Estimated by a model fitted to DFT

formula, method, remark, W_sep [J m-2]
I4/mmm WSi2(110) on R-3m RbNdS2(10-11), surrogate r2SCAN+rVV10, this method failed a lab check: work of separation, 0.8
Pm-3m TmIn3(100) on P213 FeSi(110), surrogate r2SCAN+rVV10, this method failed a lab check: work of separation, 2.6
CaMg₂Bi₂(0001)/GdGaO₃(110) interface, surrogate r2SCAN+rVV10, -, 1.3
AuSn(10-10)/BeTe(100) interface, surrogate r2SCAN+rVV10, this method failed a lab check: work of separation, 0.9